Surrogate-model predictions

rutile TiO2 (P42/mnm), complex of a B atom occupying a Ti site and a vacancy on the O site
functional: estimated HSE06
binding energy (positive if they attract) (B_Ti(0) + v_O(+2) → B_Ti–v_O(+2)): 0.74 eV

wurtzite GaN (P63mc), As at a site normally held by N as a nearest neighbour of Cr at an interstitial site
functional: ML-HSE06
remark: shallow levels aren't counted
location of ε(+3/+2) above the valence band edge: 0.67 eV

α-quartz SiO2, interstitial K paired with a K atom at an interstitial site
functional: ML-HSE06
binding energy with pair and constituents neutral: 3.9 eV

SiC, N(Si) diffusing via V(Si) [-1], 4H
functional: ML-predicted r2SCAN
migration barrier: 6.27 eV

diamond (C), Na atom occupying a C site paired with an O atom occupying a C site
functional: surrogate HSE06
neutral-state association energy: 6.3 eV

polar orthorhombic HfO2, Be interstitial beside Sc at a Hf site
functional: surrogate HSE06
neutral binding energy: 3.49 eV

bulk 2H-WS2, vacancy of S next to interstitial F
functional: ML-HSE06
binding energy of the -1 complex: 0.78 eV

α-Al2O3 (R-3c), Fe_Al-N_O complex
functional: surrogate HSE06
binding energy (positive if they attract) (between neutral defects): 0.58 eV

h-BN, Ca in place of one B atom next to Lu replacing a B atom
functional: ML-HSE06
binding energy with pair and constituents neutral: 1.3 eV

bixbyite In2O3, Fe interstitial beside Sc replacing an In atom
functional: estimated HSE06
binding energy (attraction positive) for Sc_In(0) + Fe_i(+1) → Sc_In–Fe_i(+1): 0.19 eV

GeO2, diffusing I interstitials in charge state +1, rutile
functional: ML-estimated HSE06
energy barrier for diffusion (excluding formation): 0.75 eV

Hf0.5Zr0.5O2 in hafnia's polar orthorhombic form, with Hf and Zr in alternate (001) planes, first-neighbour pair formed by Cd occupying one Hf site and N at a site normally held by O
functional: ML-HSE06
remark: shallow levels aren't counted
transition level below conduction band (+5/+3): 4.75 eV

wurtzite AlN (P63mc), complex of Mg substituting for Al and substitutional Sn on the Al sublattice
functional: surrogate HSE06
binding energy (positive if they attract) (Mg_Al(0) + Sn_Al(+1) → Mg_Al–Sn_Al(+1)): 0.11 eV

monoclinic ZrO2, one Ge atom in place of a host Zr atom and one W atom in place of a host Zr atom on neighbouring sites
functional: ML-estimated HSE06
binding energy (positive if they attract) (Ge_Zr(-2) + W_Zr(+1) → Ge_Zr–W_Zr(-1)): 0.57 eV

ZrSiO4 (I41/amd), interstitial Ge diffusion, zircon-type, charge 0
functional: surrogate r2SCAN
long-range migration barrier: 0.39 eV

beta-Ga2O3, C_Ga-C_Ga complex
functional: ML-HSE06
remark: shallow levels aren't counted
0/-1 transition level relative to the CBM (downward): 0.34 eV

zinc-blende InP, Al_In-S_P complex
functional: ML-HSE06
binding energy (positive if they attract) (Al_In(0) + S_P(+1) → Al_In–S_P(+1)): -0.06 eV

BAs (F-43m), Ti migration by the interstitial mechanism, zinc-blende, charge +3
functional: ML-HSE06
migration enthalpy: 2.67 eV

zinc-blende SiGe (F-43m), nearest-neighbor pair of Sc substituting for Si and As substituting for Si, an ordered alloy
functional: estimated HSE06
energy gain upon As_Si(+1) + Sc_Si(-1) → As_Si–Sc_Si(0): 0.31 eV

CuAu-type InGaAs2, Cu_In substitutional defect adjacent to Nb on the In sublattice, an ordered alloy
functional: surrogate HSE06
binding energy with pair and constituents neutral: 1.33 eV